Surrogate-model predictions

formula  theory  work of separation [J/m2]
Pm-3m Ni3Si(110) on C2/m TaSb2(10-1)  ML-estimated r2SCAN+rVV10  2.55